# Output of a DFT surrogate for materials that may not exist (not simulated directly)

With ML-r2SCAN+rVV10 with HSE06 band edges, we obtain for the tetragonal HgI2 (001)/hexagonal CaTa4O11 (10-12) heterointerface a valence-band offset (HgI2 minus CaTa4O11) of 1.15 eV.
With ML-r²SCAN, we obtain for La6Ag5Sb in Immm a Drude plasma frequency of 2.67 eV.